Machine-learning estimates, not calculations

{"compound": "Fd-3m LaRh2(110) on F-43m BeTe(110)", "method": "estimated r2SCAN+rVV10", "remark": "this method failed a lab check: work of separation", "ideal work of separation (W_sep) [J m-2]": 1.67}
{"compound": "HfSi (210) [Pnma] grown on SrTe (100) [Fm3̄m]", "method": "estimated r2SCAN+rVV10", "remark": "this method failed a lab check: work of separation", "ideal work of separation (W_sep) [J m-2]": 0.74}
{"compound": "Pbcn W2C(010) on P-3m1 AgScSe2(10-12)", "method": "estimated r2SCAN+rVV10", "remark": "this method failed a lab check: work of separation", "ideal work of separation (W_sep) [J m-2]": 2.27}
{"compound": "FePt (100) [P4/mmm] grown on Cr (110) [Im3̄m]", "method": "estimated r2SCAN+rVV10", "ideal work of separation (W_sep) [J m-2]": 4.85}